compound; theory; remark; interface separation energy [J/m2]
Au(111) on SrO(110) (rock salt structure); ML-r2SCAN+rVV10; this method failed a lab check; 1.2
Tl(0001)/ZrN(001) interface; ML-r2SCAN+rVV10; this method failed a lab check; 1.2